Compound, Symmetry, System, Functional, Ionization potential [eV]
ZnHfSe3, R-3, (0001) surface, ML-r2SCAN+rVV10, 6.18
InSb3S6, Cmc21, (310) surface, ML-r2SCAN meta-GGA, 5.79